Within ML-r2SCAN meta-GGA, cesium silicofluoride (Fm-3m) is found to have an electronic polarisability of 10 Å³ per formula unit. Within ML-r2SCAN+rVV10, HfSmN$_2$ (P4/m) is found to have a states at Fermi level of 0.21 per eV per atom. Within ML-r2SCAN meta-GGA, Ti$_{16}$Al$_{32}$Ga$_3$Si$_{21}$Au$_8$ (P-4m2) is found to have a formation energy with spin-orbit coupling of -0.4 eV/atom. Within ML-r2SCAN+rVV10, GaHg$_2$CuP$_4$ (Cm) is found to have a formation energy with spin-orbit coupling of 0.0 eV/atom. BaSr6 (P-1) was studied in ML-r2SCAN meta-GGA, where its magnetic moment equals 0.00 μB/atom. Within ML-r2SCAN meta-GGA, TiSnO3 (P4mm) is found to have a longitudinal sound speed of 5.0 km/s. Fm-3m K2SiF6(110) on R-3m CaCN2(01-12) was studied in ML-r2SCAN+rVV10, where its interface dipole equals -0.1 eV. In$_3$AgAs$_2$Se$_2$ (R32) was studied in ML-r2SCAN+rVV10, where its zero point energy equals 25 meV/atom.